Estimates, from a fitted model

Columns: ML-estimated fundamental gap [electronvolts]; ML-estimated Debye temperature [K]; ML-estimated Hill shear modulus [GPa]; ML-estimated compression modulus [gigapascals]; ML-estimated formation enthalpy [eV/at.]
Mg0.3Cd0.7Se (Fm-3m, cubic) is 2.29, 227, 24.9, 60, -0.90
P2 Sn1 is 0.88, 308, 34.2, 52, -0.13
Na1.75Rb0.25SeO4 is 4.77, 338, 19.4, 36.0, -1.59
ZnH1.6F0.4 is 4.18, 328, 19.1, 33.3, -0.45
Li5GaSe3.76O0.24 is 3.14, 297, 21.0, 38.4, -1.31
As1 O8 S2 V1 is 2.51, 343, 22.0, 26.7, -1.57
Cs2 S8 Si3 Zn1 is 4.23, 217, 11.4, 20.9, -1.17
Er1 H1 Mo1 O5 is 3.40, 362, 37.8, 83, -2.49
Bi1 I2 Na1 S1 is 1.25, 146, 10.8, 21.7, -0.75
Ag3.2Cu4.8GeS6 is 1.25, 237, 22.1, 70, -0.26
Cu1 N2 V1 is 0.82, 475, 63, 174, -0.45
P0.2Pt0.8S2 is 1.16, 237, 25.3, 47.2, -0.35
Bi2Te1.8384O0.15S0.9806I0.01 is 0.33, 164, 19.1, 39.1, -0.26
La0.78Sm0.22FeAs0.91P0.09O is 0.30, 323, 48.2, 93, -1.98
Rb2 Se4 Sn1 Zn1 is 2.23, 167, 11.6, 19.8, -0.99
Cd1 Cs1 Te3 Y1 is 1.82, 143, 11.8, 19.7, -1.23
ZnIn2Se2.63Te1.37 is 1.72, 193, 18.2, 34.6, -0.64
Al5 K1 S8 is 3.67, 313, 18.3, 30.5, -1.43
Li2Ba1.6K0.4Nb3O10 is 3.41, 452, 61, 104, -2.95
Ni0.8Cu0.2ZrO3 (R-3, rhombohedral) is 2.71, 513, 76, 173, -2.70
H9 O18 P3 Sr3 Tb4 is 6.29, 383, 32.9, 71, -2.59
Al6 Ba6 Ni3 O26 Ti4 is 3.17, 440, 51, 103, -3.09